Approximate values: calculated results with some random noise added.

The short answer is that the approximate r²SCAN+rVV10 with HSE06 band edges conduction band discontinuity ΔE_c (positive if higher in the top layer) for PtSTe on MoSe2 is 0.1 eV.
Property: (-/2-) thermodynamic transition level below the conduction band edge; system: the F-vacancy pair (F_O–V_O) in baddeleyite (ZrO2) (remark: at or just beyond a band edge in HSE06); approximate HSE06 value: about -0.61 eV.
System: O vacancy in wurtzite BeO (P63mc); functional: approximate HSE06; (+/0) thermodynamic transition level above the valence band edge: about 3.58 eV.
The valence band discontinuity ΔE_v (positive if higher in the film) for P3221 SiO2(10-10) on top of P-3m1 Tm2O2S(01-11) (remark: 4f levels left out), according to approximate r²SCAN+rVV10 with HSE06 band edges, is about -2.3 eV.
The entry for F-43m BN(110) on top of Pnma ThSe2(100) records the approximate r²SCAN+rVV10 with HSE06 band edges valence band discontinuity ΔE_v (positive if higher in the film) as -1.8 eV.
